{"formula": "TeSe5", "sg": "C2", "case": "F on Se's site, in the growth that favours it most", "xc": "ML-r2SCAN+rVV10 with HSE06 band edges", "remark": "further charges may be stable", "formation energy ΔEf with the Fermi level at the center of the bandgap [eV]": 1.25}